Properties predicted by machine learning for materials that may not exist (not first-principles results):

* Fe2 Mo3 O12 Tl1 (space group P-1), (010) surface, from the bulk band edges: ML-r2SCAN+U ionization energy 5.3 eV
* Bi1 O4 Ta1 (space group Cmc2<sub>1</sub>), (010) surface, from the bulk band edges: ML-r2SCAN ionization energy 6.7 eV
* Ag1 Al1 S1 Se1 (space group Cc), (001) surface, from the bulk band edges: ML-HSE06 ionization energy 6.6 eV
* Ba2 Ni1 O6 W1 (space group P2<sub>1</sub>/c), (10-1) surface, from the bulk band edges: ML-r2SCAN+U ionization energy 6.1 eV